A fitted model's guesses for possibly hypothetical materials (not calculations).

ML-DFT-r2SCAN run on Ga12Zn12MgLi4 (I-43m) finished: magnetic moment = 0.00 μB per atom
ML-DFT-r2SCAN run on C9H9FN2O (P21) finished: single-crystal elastic constant C44 = 6 GPa